Q: What does ML-r²SCAN+rVV10 give for Pnma PtSi(100) grown on P$\bar{3}$m1 TiS$_{2}$(0001) (remark: this method failed a lab check)?
A: The separation work is 1.09 J/m².

Q: What does ML-r²SCAN+rVV10 give for R3m NiS(10$\bar{1}$1) grown on Pn$\bar{3}$m SiC$_{2}$N$_{4}$(111) (remark: this method failed a lab check)?
A: The separation work is 0.77 J/m².